a-Si0.5P0.29Sr0.21Ox; ML-r²SCAN+rVV10 (remark: a learned potential made the glass); formation energy -2.89 eV/atom